# Learned estimates of DFT results for materials that may not exist

ML-r2SCAN with HSE06's shift predicts that glassy Ge0.16Sb0.28Se0.56 (remark: a learned potential made the glass; this method failed a lab check) has a predicted E_g (Tauc) of 1.45 eV.